These calculated values have been blurred a little, so none is exact.

As for the WSe₂(0001) [P6₃/mmc]/KNO₃(112̄0) [R3m] heterointerface, the barrier height for holes going from WSe₂ to KNO₃ with approximate r2SCAN+rVV10 with HSE06 band edges comes out at 3.19 eV.
Method: approximate r2SCAN+rVV10 with HSE06 band edges; property: barrier height for holes going from PbZrO₃ to Mg₃Nb₆O₁₁; structure: Pbam PbZrO3(011) on P-3m1 Mg3Nb6O11(10-10); value: -2.24 eV.
When I-42d CuInS2(110) on Fm-3m Mg2Ge(110) is treated with approximate r2SCAN+rVV10 with HSE06 band edges, the barrier height for holes going from CuInS₂ to Mg₂Ge is about -1.4 eV.
For reference, the approximate r2SCAN+rVV10 with HSE06 band edges barrier height for holes going from InSe to CdAs₂O₆ for the InSe(0001) [P6₃/mmc]/CdAs₂O₆(101̄0) [P3̄1m] heterointerface is 3.7 eV.
Within the approximate r2SCAN+rVV10 with HSE06 band edges approximation, the barrier height for holes going from InGaO₃ to GaN for the InGaO₃(101̄2) [P6₃/mmc]/GaN(110) [F4̄3m] heterointerface takes the value about -1.3 eV.
With the approximate r2SCAN+rVV10 with HSE06 band edges functional, the barrier height for holes going from Si₃N₄ to LaAlO₃ for P31c Si3N4(10-10) on Pm-3m LaAlO3(110) works out to 2.48 eV.
Within approximate r2SCAN+rVV10 with HSE06 band edges, the barrier height for holes going from Sr₃SiO to BaTiO₃ for Pnma Sr3SiO(100) on Amm2 BaTiO3(010) comes to 3.52 eV.
Approximate r2SCAN+rVV10 with HSE06 band edges barrier height for holes going from Lu₂O₃ to Ca₄P₂O for Ia-3 Lu2O3(100) on I4/mmm Ca4P2O(001): -3.96 eV.
When the CaO(100) [Fm3̄m]/La₂SiO₅(100) [P2₁/c] heterointerface is treated with approximate r2SCAN+rVV10 with HSE06 band edges, the barrier height for holes going from CaO to La₂SiO₅ is 0.69 eV.
As for the InGa₃N₄(010) [Cm] [wurtzite (11-20)]/GaN(112̄0) [P6₃mc] heterointerface, the barrier height for holes going from InGa₃N₄ to GaN with approximate r2SCAN+rVV10 with HSE06 band edges comes out at 0.54 eV.
Density functional theory with approximate r2SCAN+rVV10 with HSE06 band edges puts the barrier height for holes going from Sn₂S₃ to CaAl₄O₇ for the Sn₂S₃(001) [Pnma]/CaAl₄O₇(100) [C2/c] heterointerface at 3.33 eV.
This section concerns the AgScO₂(011̄2) [R3̄m]/Ca₂GeO₄(101) [Pnma] heterointerface, whose barrier height for holes going from AgScO₂ to Ca₂GeO₄ in approximate r2SCAN+rVV10 with HSE06 band edges is about 0.32 eV.
